Neural-network predictions.

Formula, Symmetry, Theory, Electron Frohlich coupling
SrMgTi2Zn5O10, Cm, ML-r2SCAN, 1.9
GaV3O9, C2/c, ML-r2SCAN, 4
calcium hexafluorotitanate, R-3, ML-r2SCAN, 17
SrGa4O7, C2/c, ML-r2SCAN, 2.2
BaAu2S4, I41/a, ML-r2SCAN, 0.9
Ga2GeS, I-42d, ML-r²SCAN+rVV10 and r²SCAN, 0.13
LiGaGeSe4, I-4, ML-r²SCAN+rVV10 and r²SCAN, 0.9
SrLaSbS, R3m, ML-r²SCAN+rVV10 and r²SCAN, 0.9
langbeinite-type K2Zn2(SO4)3, -, ML-r2SCAN, 3.5
Co3LaO6, P-1, ML-r2SCAN, 3.0
Ag2PtF4, I4/mmm, ML-r2SCAN, 3.1
Sr5Mg3Zn2Te10, C2, ML-r²SCAN+rVV10 and r²SCAN, 1.4
BaSrMnSe3, Pnma, ML-r²SCAN+rVV10 and r²SCAN, 1.9
Ra4Te3S, R-3m, ML-r²SCAN+rVV10 and r²SCAN, 2.0
Ca6SiAg2F18, R3, ML-r2SCAN, 5
Y2SnMoO8, Pc, ML-r2SCAN, 5
MgZnSi2P4, I-4, ML-r2SCAN, 0.23
Ge2Mo2WSe8O2, P-1, ML-r²SCAN+rVV10 and r²SCAN, 0.20
B2P4O13, C2221, ML-r2SCAN, 1.8
strontium aluminum fluoride, P-1, ML-r2SCAN, 5
Ho(OH)2F, P2_1/m, ML-r²SCAN+rVV10 and r²SCAN, 2.9
SrCaMnMoO6, I4_1/a, ML-r2SCAN, 3.0
Sr3Zn2Cu2As2P2, P2_1/c, ML-r2SCAN, 0.6
RbSbCl6, R-3, ML-r2SCAN, 4